A fitted model's guesses for possibly hypothetical materials (not calculations):

With ML-r2SCAN+rVV10, we obtain for RuIrSbTeS2 (P2_1) an estimated least direct gap of 1.19 eV.
Calculations on Zr5Mn4Pt (P4/mmm) with ML-DFT (r2SCAN) yield a log moment slope with log volume of 0.97.
With ML-DFT (r2SCAN), we obtain for Nb5B2As (I4/mcm) a states at Fermi level of 0.237 per eV per atom.
Calculations on Al3Zn3H6N3F14 (P21) with ML-DFT (r2SCAN) yield a cohesive energy of 4.29 eV/atom.